These calculated values have been blurred a little, so none is exact

[approximate HSE06] monoclinic HfO2, Y-on-Hf substitution adjacent to Lu on the Hf sublattice: binding energy with the Fermi level at the conduction band's bottom = -0.16 eV
[approximate HSE06] α-Al2O3, Ga in place of one Al atom next to substitutional N on the O sublattice: neutral-state association energy = 0.14 eV
[approximate HSE06] silicon, single Ni interstitial directly beside a single Ge atom replacing Si (remark: Ge_Si–Ni_i(0) is lower with its parts further apart): neutral complex dissociation energy = -0.27 eV